These calculated values have been blurred a little, so none is exact

We ran approximate HSE06 on Sr occupying one Hf site in the first coordination shell of a single Lu atom replacing Hf in monoclinic HfO2 in P21/c and found that its binding energy with the Fermi level at the conduction band's bottom is -0.21 eV. When As on Si's site next to a vacancy of C in 4H-SiC is calculated with approximate HSE06, the fixed-charge binding energy for As_Si(+1) + v_C(0) → As_Si–v_C(+1) is 1.64 eV. We ran approximate HSE06 on Be replacing a Ga atom paired with Zn on the Ga site in wurtzite GaN (remark: the host may rearrange around Be_Ga–Zn_Ga(+1)) and found that its position of the +1/-1 level above the VBM is 1.06 eV. When Mo in interstitial configuration carrying total charge +3 in Al2O3 (corundum, unpaired electrons: 3) is calculated with approximate HSE06 (remark: 1 of the search's elastic bands or relaxations gave no result, which could hide a lower path), the rate-limiting migration barrier (along [0 0 1]) is 3.7 eV. We ran approximate HSE06 on the first-neighbour pair formed by an extra Na atom between lattice sites and Pt on the Si sublattice in silicon and found that its binding energy (positive if they attract) (Pt_Si(0) + Na_i(+1) → Pt_Si–Na_i(+1)) is 0.64 eV.